V3Zn2Cd2C3 (P4/nmm) was studied in ML-GGA-PBEsol, where its resistivity ρ at 300 K equals 18.6 μΩ-cm.
AlCu4S3 (P4/mmm) was studied in ML-GGA-PBEsol, where its resistivity ρ at 300 K equals 53 μΩ-cm.
Within ML-r²SCAN, Ta2MoTc2 (Cmmm) is found to have a resistivity ρ at 300 K of 5.5 μΩ-cm.
Within ML-PBEsol + SOC, BaMg2In2 (P4332) is found to have a resistivity ρ at 300 K of 46.3 μΩ-cm.
ScNbCN (P4/nmm) was studied in ML-r²SCAN, where its resistivity ρ at 300 K equals 31.3 μΩ-cm.
Within ML-PBEsol + SOC, Hf3Ni4Ge2 (P-4c2) is found to have a resistivity ρ at 300 K of 106 μΩ-cm.
Within ML-r²SCAN, BiScS2 (P3m1) is found to have a resistivity ρ at 300 K of 30.1 μΩ-cm.
Within ML-GGA-PBEsol, Zr5Ga3S (P63/mcm) is found to have a resistivity ρ at 300 K of 117 μΩ-cm.
Within ML-r²SCAN, Te5Pt3 (R3m) is found to have a resistivity ρ at 300 K of 33.9 μΩ-cm.
Within ML-r²SCAN, CaRhIn5 (P4/mmm) is found to have a resistivity ρ at 300 K of 13.7 μΩ-cm.
Y2Pd2Bi (P4/mbm) was studied in ML-r²SCAN, where its resistivity ρ at 300 K equals 35.1 μΩ-cm.
Within ML-GGA-PBEsol, TeAgSi (Pnma) is found to have a resistivity ρ at 300 K of 48 μΩ-cm.